Surrogate-model predictions

At the ML-estimated r2SCAN+rVV10 level, a ThTe (111)/Ni₃N (0001) stack shows a work of separation of 3.97 J/m².
According to ML-estimated r2SCAN+rVV10, a Si (110)/c-BN (110) stack has a work of separation of 1.07 J/m².